Estimates for ideal, clean interfaces

compound	functional	remark	result
I4/mcm Ta2B(001) on Pnma NdScO3(101)	ML-r²SCAN+rVV10	this method failed a lab check: work of separation	interface separation energy 2.25 J/m^2
Fd-3m LaRh2(100) on I41/amd SrCu2O2(101)	ML-r²SCAN+rVV10	this method failed a lab check: work of separation	interface separation energy 2.04 J/m^2
Ni(001) on N-terminated tungsten carbide-type TaN(0001)	ML-r²SCAN+rVV10	this method has passed no lab check, and failed one on pairs that react	work of interfacial separation per unit area 4.1 J/m^2
P-42m AgIn5Se8(001) on P4/nmm LaOCl(001)	ML-r²SCAN+rVV10	-	interface separation energy 0.42 J/m^2
Pmc21 InGaN2(110) [wurtzite (10-10)] on Fm-3m Li2O(111)	ML-r²SCAN+rVV10	-	interface separation energy 1.52 J/m^2
P63/mmc Ti3Al(0001) on Im-3m W(111)	ML-r²SCAN+rVV10	-	interface separation energy 4.79 J/m^2
Fm-3m Rh2P(110) on Fm-3m Mg2Ge(111)	ML-r²SCAN+rVV10	this method failed a lab check: work of separation	interface separation energy 2.01 J/m^2
Fm-3m Cu(100) on Fddd TiSi2(001)	ML-r²SCAN+rVV10	-	interface separation energy 3.14 J/m^2